Estimates, from a fitted model

<!-- K2S3Te2O14 ML-estimated average volume per atom: 14.55 Å³ -->

<!-- GeH18C14I4Br2N2 ML-estimated average volume per atom: 14.59 Å³ -->

<!-- CoSn0.8Ge0.2F6 (R-3) ML-estimated average volume per atom: 13.60 Å³ -->

<!-- BiPtWO ML-estimated average volume per atom: 17.06 Å³ -->

<!-- K3Rb3Fe2H3F15 ML-estimated average volume per atom: 14.86 Å³ -->

<!-- LaIrClO3 ML-estimated average volume per atom: 14.87 Å³ -->

<!-- Pt3Rh ML-estimated average volume per atom: 14.72 Å³ -->

<!-- CaSiP ML-estimated average volume per atom: 22.1 Å³ -->

<!-- RbZnAs ML-estimated average volume per atom: 29.3 Å³ -->

<!-- cubic La21Cr0.8Mn7.2Al7C12 (#225) ML-estimated average volume per atom: 23.0 Å³ -->

<!-- ErCu2Si2 (I4/mmm) ML-estimated average volume per atom: 15.41 Å³ -->

<!-- AsAuSeO6 ML-estimated average volume per atom: 13.64 Å³ -->

<!-- hexagonal RuNiN (#189) ML-estimated average volume per atom: 9.97 Å³ -->

<!-- K2Pd3S2 ML-estimated average volume per atom: 21.7 Å³ -->

<!-- Zn0.3Hg0.7Te ML-estimated average volume per atom: 33.5 Å³ -->